## rhombohedral LiBiSe2 (space group R-3m)
ML-r2SCAN results
electron polaron coupling constant α: 1.03

## Sn2MoPb4W2O12 (space group P1)
ML-r2SCAN+rVV10 and r2SCAN results
electron polaron coupling constant α: 2.25

## LaNaP2 (space group Pmn21)
ML-r2SCAN+rVV10 and r2SCAN results
electron polaron coupling constant α: 0.89

## triclinic Rb2Ca2(CO3)3 (space group P-1)
ML-r2SCAN results
electron polaron coupling constant α: 4.2

## monoclinic Ba3Y3Ag3Te9P8Se6 (space group P21/c)
ML-r2SCAN+rVV10 and r2SCAN results
electron polaron coupling constant α: 1.07

## triclinic RaSr3Ca2Al4N8 (space group P1)
ML-r2SCAN results
electron polaron coupling constant α: 1.63

## cubic SrPdTeO6 (space group Im-3m)
ML-r2SCAN results
electron polaron coupling constant α: 2.88

## tetragonal NaPtAsS4 (space group I4/mcm)
ML-r2SCAN results
electron polaron coupling constant α: 1.21

## orthorhombic ordered As2Te1.5S1.5 (space group Pmc21)
ML-r2SCAN+rVV10 and r2SCAN results
electron polaron coupling constant α: 0.64

## tetragonal Cs3HfF7 (space group P4/mbm)
ML-r2SCAN results
electron polaron coupling constant α: 5.5

## GaAlS3 (space group P-4n2)
ML-r2SCAN+rVV10 and r2SCAN results
electron polaron coupling constant α: 0.86

## trigonal Sr2MgC2O7 (space group P3m1)
ML-r2SCAN results
electron polaron coupling constant α: 4.4

## BaSc2Se4 (space group Pnma)
ML-r2SCAN results
electron polaron coupling constant α: 1.33

## orthorhombic Li4Si2As4PdSe14 (space group Pnma)
ML-r2SCAN results
electron polaron coupling constant α: 1.20

## rhombohedral Ac4Be3O9 (space group R32)
ML-r2SCAN results
electron polaron coupling constant α: 2.68

## monoclinic PtN4 (space group Cc)
ML-r2SCAN+rVV10 and r2SCAN results
electron polaron coupling constant α: 0.278